Machine-learning estimates, not calculations

{"compound": "P42/mnm CrO2(101) on Pmc21 AlInN2(110) [wurtzite (10-10)]", "method": "estimated r²SCAN+rVV10", "remark": "this method failed a lab check: work of separation", "work per unit area to separate the interface into two free surfaces [J m-2]": 1.8}
{"compound": "BaAg5(10-10) grown on ScAlO3(100)", "method": "estimated r²SCAN+rVV10", "remark": "this method failed a lab check: work of separation", "work per unit area to separate the interface into two free surfaces [J m-2]": 1.1}